A machine-learned model estimated all of the following values to approximate the stated functional; they are not calculations or measurements. Some random noise has been added.

In the case of the vacancy-centred Sn4V cluster in germanium after capturing an interstitial Zr atom, the sequential binding energy (energy with which the preformed neutral cluster holds one further neutral interstitial) from surrogate HSE06 is 1.79 eV.
Surrogate HSE06 total neutral-cluster binding energy for a vacant site bordered by two In and two C in substitutional positions in germanium: 1.9 eV.
For a system consisting of one Mg atom in place of a host Si atom at the interface of TaRu on Si(111) (remark: an idealized interface), the surrogate r2SCAN dopant segregation energy (best interface site relative to the semiconductor interior, negative if the interface is preferred) is about -3.0 eV.
Our surrogate r2SCAN+rVV10 estimate of the separation energy per unit area (after relaxation, impurity kept on the side that minimizes the energy) for the Sb(0001)/Pd2Si(11-21) (Fe2P structure) stack with 12.2 B atoms per square nanometre between the layers (remark: this method has passed no lab check, and failed one on pairs that react) is 0.6 J/m².
